Surrogate-model predictions

| Crystal | System | Functional | Remark | (-2/-3) CTL above the VBM [eV] |
|---|---|---|---|---|
| monoclinic HfO2 | Mo_Hf–Si_Hf complex | ML-predicted HSE06 | shallow levels aren't counted | 5.36 |